Estimated by a model fitted to DFT

[surrogate HSE06] 4H-SiC, Cu-on-C substitution next to Si occupying one C site: binding energy (positive if they attract) (Fermi level at the conduction band's bottom) = -0.08 eV
[estimated HSE06] zinc-blende GaP, one O atom in place of a host P atom as a nearest neighbour of the Nb-on-Ga substitution: binding energy at E_F = mid-gap = 0.9 eV
[surrogate HSE06] tetragonal SrTiO3, Ge on Sr's site next to interstitial Co: binding energy (positive if they attract) (Ge_Sr(+2) + Co_i(+3) → Ge_Sr–Co_i(+5)) = 0.5 eV
[ML-estimated HSE06] wurtzite ZnO [P63mc], complex of the Re-on-Zn substitution and Mn on the Zn sublattice at nearest-neighbour separation: energy lowering upon pairing, Mn_Zn(0) + Re_Zn(+2) → Mn_Zn–Re_Zn(+2) = 0.35 eV
[ML-estimated DFT-HSE06] hafnium orthosilicate [I4₁/amd, #141], C dopant on a Si site paired with vanadium in an interstitial position: Eb (C_Si[0] + vanadiumᵢ[+1] -> (C_Si–vanadiumᵢ)[+1], isolated defects minus complex) = 1.75 eV
[estimated HSE06] HfZrO4 [Pc], Ta interstitial, q = +1, ordered ferroelectric: rate-limiting migration barrier = 2.08 eV
[surrogate HSE06] diamond cubic Si [Fd-3m], interstitial Cr beside a Se atom occupying a Si site (remark: shallow levels aren't counted): transition level above valence band (+2/+1) = 0.23 eV
[ML-estimated HSE06] alpha-SnO [P4/nmm], Be_i defect in the first coordination shell of Mn occupying one Sn site: fixed-charge binding energy (q = +1) = 1 eV